Machine-learning estimates, not calculations

We ran surrogate r2SCAN+rVV10 on Cmcm HfTe5(010) on Fm-3m K2PdCl6(111) (remark: this method failed a lab check: work of separation) and found that its W_sep is 0.2 J m-2.